Throughout this document, values are a machine-learned model's estimates of what the named functional would produce, not calculations or measurements. Some random noise has been added.

When a substitutional Bi atom at the boundary between Si(001) and a film of Ni3Sb (relaxed from COD 1537947) (remark: an idealized interface) is treated with estimated r2SCAN, the interface segregation energy is -1.2 eV.
For a system consisting of substitutional Sb on the Ge site at the interface between HfRh and Ge(001) (remark: an idealized interface), the estimated r2SCAN segregation energy (negative when the best interface site is more stable than a site inside the semiconductor) is about -1.1 eV.
When Zn at a site normally held by Si in the interfacial region of Ni (fcc)/Si(001) (remark: an idealized interface) is treated with estimated r2SCAN, the segregation energy (final minus initial energy as the dopant leaves the semiconductor interior for the best interface site) is -2.2 eV.
The value we adopt for the estimated r2SCAN energy of segregation (dopant at the optimal interface site minus dopant in the semiconductor) of the Ag_i defect where amorphous La0.8Si0.2O1.6 meets Si(001) (remark: an idealized interface; a learned potential made the glass) is about -0.61 eV.
Method: estimated r2SCAN; property: segregation energy (minimum dopant energy over interface sites minus its energy within the semiconductor); structure: In substituting for Si at the interface between BeAu and Si(001) (remark: an idealized interface); value: about -1.64 eV.
For Sb on the Si sublattice sitting between the Lu film and the Si(111) surface (remark: an idealized interface), the interfacial segregation energy (energy at the preferred interface site, taking the semiconductor interior as zero) expected from estimated r2SCAN is about -1.5 eV.
Estimated r2SCAN predicts the segregation energy (energy change on moving the dopant from inside the semiconductor to its most stable interface site) for a single N interstitial at the interface that Ge(001) forms with Ca5Ge3 (remark: an idealized interface) to be -4.1 eV.
